Surrogate-model predictions

With estimated r2SCAN+rVV10, we obtain for a film of PtIn2 (110) [Fm-3m] on V3Ge (110) [Pm-3n] an interfacial work of separation of 3.3 J/m^2. With estimated r2SCAN+rVV10, we obtain for P6/mmm LaCu2(0001) on Pm-3m NdCd(110) an interfacial work of separation of 2.3 J/m^2. With estimated r2SCAN+rVV10, we obtain for a film of ZrIr3 (110) [Pm-3m] on MoN (11-20) [P63mc] an interfacial work of separation of 4.57 J/m^2. Calculations on a film of Pd2B (110) [Pnnm] on GeO2 (10-10) [P3121] with estimated r2SCAN+rVV10 (remark: this method failed a lab check: work of separation) yield an interfacial work of separation of 1.99 J/m^2. Calculations on a film of Mn3Ga (001) [I4/mmm] on Ta2C (0001) [P-3m1] with estimated r2SCAN+rVV10 yield an interfacial work of separation of 4.58 J/m^2. Calculations on a film of LaRh2 (111) [Fd-3m] on Te2O5 (100) [P21] with estimated r2SCAN+rVV10 (remark: this method failed a lab check: work of separation) yield an interfacial work of separation of 3.82 J/m^2. With estimated r2SCAN+rVV10, we obtain for a film of ZrRh3 (100) [Pm-3m] on Hf3Ge2 (111) [P4/mbm] an interfacial work of separation of 5.08 J/m^2. Calculations on a film of VNi3 (001) [I4/mmm] on RbI (100) [Fm-3m] with estimated r2SCAN+rVV10 (remark: this method failed a lab check: work of separation) yield an interfacial work of separation of 0.62 J/m^2. With estimated r2SCAN+rVV10, we obtain for a film of BaZnOS (010) [Cmcm] on RuAl2 (001) [Fddd] an interfacial work of separation of 0.9 J/m^2. With estimated r2SCAN+rVV10, we obtain for Cmcm VB(010) on P63/mmc Be(0001) an interfacial work of separation of 4.67 J/m^2. With estimated r2SCAN+rVV10, we obtain for a film of Cu (111) [Fm-3m] on TaC (100) [Fm-3m] an interfacial work of separation of 2.4 J/m^2. Calculations on a film of Cu3Au (100) [Pm-3m] on PtAs2 (100) [Pa-3] with estimated r2SCAN+rVV10 (remark: this method failed a lab check: work of separation) yield an interfacial work of separation of 2.49 J/m^2.